ML-HSE06 gives monoclinic H18 N11 O3 [P2$_{1}$] an estimated energy gap including spin-orbit interaction of 3.92 eV.
ML-r²SCAN predicts that monoclinic Ag7 O3 S1 [Cm] has an estimated energy gap including spin-orbit interaction of 0.01 eV.
ML-r²SCAN predicts that tetragonal In3 La2 Mn1 Ni9 [P4/mmm] has an estimated energy gap including spin-orbit interaction of 0.00 eV.
ML-r²SCAN gives orthorhombic Sb1 Si1 Zn14 [Amm2] an estimated energy gap including spin-orbit interaction of 0.00 eV.
ML-r²SCAN+rVV10 predicts that monoclinic Bi3 O6 Sc1 [P2$_{1}$] has an estimated energy gap including spin-orbit interaction of 2.37 eV.
ML-GW (G0W0@r²SCAN) gives orthorhombic Ba2 In2 O5 [Pbam] an estimated energy gap including spin-orbit interaction of 2.63 eV.
ML-r²SCAN predicts that monoclinic In2 Sn2 Y3 [C2/m] has an estimated energy gap including spin-orbit interaction of 0.00 eV.
ML-HSE06 gives rhombohedral La1 O6 P1 Sn1 [R$\bar{3}$] an estimated energy gap including spin-orbit interaction of 5.67 eV.
ML-r²SCAN+rVV10 gives rhombohedral As2 Au1 Cs3 Na2 [R$\bar{3}$m] an estimated energy gap including spin-orbit interaction of 0.86 eV.
ML-HSE06 gives triclinic C$_{14}$H$_{12}$Cl$_{2}$N$_{2}$O [P$\bar{1}$] an estimated energy gap including spin-orbit interaction of 3.37 eV.
ML-r²SCAN gives monoclinic Al3 Ge4 La5 Zn2 Zr2 [Cm] an estimated energy gap including spin-orbit interaction of 0.00 eV.
ML-HSE06 predicts that rhombohedral Cl6 In2 K1 V1 [R$\bar{3}$] has an estimated energy gap including spin-orbit interaction of 2.41 eV.
ML-HSE06 gives triclinic Bi1 Cu3 S3 [P$\bar{1}$] an estimated energy gap including spin-orbit interaction of 1.12 eV.
ML-HSE06 predicts that monoclinic C$_{4}$H$_{4}$BrN$_{2}$KO$_{3}$ [C2/c] has an estimated energy gap including spin-orbit interaction of 4.72 eV.
ML-HSE06 predicts that trigonal Bi3 Mg1 Rb3 Sc2 Se10 [P3] has an estimated energy gap including spin-orbit interaction of 1.60 eV.
ML-r²SCAN gives tetragonal Ba2 In4 Mg1 Pt3 [P$\bar{4}$m2] an estimated energy gap including spin-orbit interaction of 0.00 eV.
ML-r²SCAN+rVV10 predicts that tetragonal As1 Hg1 P3 Sn2 Te1 [I$\bar{4}$] has an estimated energy gap including spin-orbit interaction of 0.07 eV.
ML-r²SCAN+rVV10 predicts that Cs3TlAs2 [C2/m] has an estimated energy gap including spin-orbit interaction of 0.68 eV.
ML-r²SCAN gives hexagonal Al2 Sc1 [P6/mmm] an estimated energy gap including spin-orbit interaction of 0.01 eV.
ML-HSE06 gives hexagonal Mo1 N4 Na6 [P6$_{3}$mc] an estimated energy gap including spin-orbit interaction of 2.78 eV.
ML-HSE06 predicts that CdNiS2 [R-3m] has an estimated energy gap including spin-orbit interaction of 1.62 eV.
ML-HSE06 gives tetragonal Cu2 H10 Mo18 [P4/n] an estimated energy gap including spin-orbit interaction of 0.01 eV.
ML-HSE06 predicts that monoclinic P2 Ra2 Sn1 [P2$_{1}$/c] has an estimated energy gap including spin-orbit interaction of 0.95 eV.
ML-GW (G0W0@r²SCAN) gives rhombohedral B1 Br2 Cs1 Mg2 O3 [R32] an estimated energy gap including spin-orbit interaction of 7.36 eV.